Estimates for ideal, clean interfaces

Task: estimate the ML-r2SCAN+rVV10 result for Fm-3m Rh(111) on R-3c RhF3(01-12) (remark: this method failed a lab check: work of separation).
Answer: work of separation 1.53 J/m²

Q: What does ML-r2SCAN+rVV10 give for Fm-3m Ni(111) on P42/mnm SnO2(110) (remark: this method failed a lab check: work of separation)?
A: The work of separation is 1.72 J/m².

Task: estimate the ML-r2SCAN+rVV10 result for Al3Sc (111)/rock salt-type hafnium nitride (001) (remark: this method has passed no lab check, and failed one on pairs that react).
Answer: work of separation 2.09 J/m²

Q: What does ML-r2SCAN+rVV10 give for Fm-3m Cu(111) on P6/mmm YGa2(10-11)?
A: The work of separation is 2.55 J/m².